# Estimates from a network trained on simulations for materials that may not exist (not calculations)

an ML model of the study of adsorption in HSE06 (starting from r2SCAN+rVV10's structures) run on C₈F₈(1 0 0) surface (space group I4₁/a) finished: HSE06 adsorption energy of H = 0.91 eV
an ML model of the study of adsorption in HSE06+D4 (starting from r2SCAN's structures) run on intermetallic MgPd₂Ti₃(0 0 1) surface (space group Cmcm) finished: HSE06-D4 Ead of Cl = -2.64 eV
ML-RPBE run on Er₃Fe₂Ge₂Si(0 1 0) surface (space group Cmcm) finished: adsorption energy of COOH calculated with the RPBE functional = -1.69 eV
an ML model of the study of adsorption in HSE06 (starting from r2SCAN's structures) run on intermetallic Sc₂MnFe₃(0001) surface (space group R-3m) finished: HSE06 adsorption energy of OH = -1.81 eV
ML-r2SCAN run on Er2OsNi4Si2 (space group I4/mmm), (001) surface finished: r2SCAN-calculated adsorption energy E_ads for OH = -2.02 eV
an ML model of the study of adsorption in HSE06+D4 (starting from r2SCAN's structures) run on manganese metagermanate (MnGeO₃) (space group R-3), (0001) surface finished: E_ads of OH (HSE06+D4) = 0.56 eV
an ML model of the study of adsorption in HSE06+D4 (starting from r2SCAN's structures) run on PrWGe (praseodymium tungsten germanide) (space group Pnma), (1 0 1) surface finished: E_ads of OH (HSE06+D4) = -2.18 eV
ML-r2SCAN run on Y2ZrCu (space group P4/mmm), (112) surface finished: r2SCAN-calculated adsorption energy E_ads for NH₃ = -1.07 eV
ML-RPBE run on TiCo₆P₄ (titanium cobalt phosphide) (space group Pm), (1 1 1) surface finished: nitrogen adsorption energy calculated with the RPBE functional = -0.37 eV
ML-RPBE run on intermetallic Ti₂Ag(1 0 0) surface (space group Fd-3m) finished: nitrogen adsorption energy calculated with the RPBE functional = -3.10 eV
ML-r2SCAN run on Si3C (space group P-4m2), (101) surface finished: r2SCAN-calculated adsorption energy E_ads for COOH = -1.49 eV
ML-r2SCAN run on Ga3Co4Sn (space group R-3m), (11-20) surface finished: r²SCAN ΔE_ads(O) = -0.12 eV
ML-RPBE run on V₄Mn₂Al₃C₃ (vanadium manganese aluminum carbide) (space group C2/c), (1 0 -1) surface finished: nitrogen adsorption energy calculated with the RPBE functional = -1.21 eV
ML-RPBE run on Pt2Ag2B (space group P4/mbm), (110) surface finished: oxygen adsorption energy calculated with the RPBE functional = 0.87 eV
ML-RPBE run on NaReSiO₆(10-11) surface (space group R-3) finished: oxygen adsorption energy calculated with the RPBE functional = 3.45 eV
ML-BEEF-vdW, on RPBE's structures run on Ta₃Re₂C₃ (tantalum rhenium carbide) (space group I4/mmm), (0 0 1) surface finished: CO adsorption energy (BEEF-vdW) = -1.14 eV